Estimated by a model fitted to DFT

{"compound": "Pa-3 PdAs2(110) on P4/mbm Mo3B2(201)", "method": "estimated r2SCAN+rVV10", "work of separation [J/m²]": 2.97}
{"compound": "cubic Cu3TaS4(110) deposited on orthorhombic CaTiO3(100)", "method": "estimated r2SCAN+rVV10", "work of separation [J/m²]": 0.89}